Estimates from a network trained on simulations for real and hypothetical materials (not calculations).

| Formula | Functional | Electron barrier [eV] |
|---|---|---|
| ZnAl2O4(001) (spinel structure)–Nb(110) interface | ML-r2SCAN+rVV10 with HSE06 band edges | 1.9 |
| Ta2O5(110) (B-type pentoxide structure)–CuPd(110) interface | ML-r2SCAN+rVV10 with HSE06 band edges | 2.2 |